crystal; space group; system; functional; valence band maximum below the vacuum level [eV]
NbBa₂Li₃N₄ (0 1 0) surface; Fdd2; from the bulk band edges; ML-r²SCAN; 2.28
Lu2ZnO4; C2/m; (20-1) surface, from the bulk band edges; ML-HSE; 7.06